Surrogate-model predictions

We ran ML-r2SCAN+rVV10 on Ni3B(010) [Pnma]/TiB2(10-11) [P6/mmm] and found that its interfacial work of separation is 5.17 J m-2.
When Y(0001) on NiSi(111) (MnP structure) is calculated with ML-r2SCAN+rVV10 (remark: this method has passed no lab check, and failed one on pairs that react), the interfacial work of separation is 3.42 J m-2.
We ran ML-r2SCAN+rVV10 on Ag(110) [Fm-3m]/Fe(110) [Im-3m] and found that its interfacial work of separation is 2.74 J m-2.
We ran ML-r2SCAN+rVV10 on WB(112) [I41/amd]/BaPd(010) [Cmcm] and found that its interfacial work of separation is 1.81 J m-2.